ML-r2SCAN+rVV10 predicts that LaLiH2Se2 [P-3m1] has an isotopically pure average lattice thermal conductivity at room temperature (r2SCAN, BTE) of 2.93 W/m-K.
ML-r²SCAN gives amorphous SiO2/HfO2 with an oxide layer of 75% In and 25% Ga (remark: a learned potential made the glass; this method failed a lab check; the HfO2 is largely crystalline) a threshold voltage shift of -0.109 V.